# Estimates from a network trained on simulations for known or invented materials (not first-principles results)

We ran ML-DD-RSH-CAM on a N vacancy defect (Vac$_\text{N}$) in tetragonal SnCdLi$_{6}$P$_{14}$N$_{2}$ in I$\bar{4}$2d (remark: further charges may be stable) and found that its transition level above valence band (+1/0) is 1.09 eV.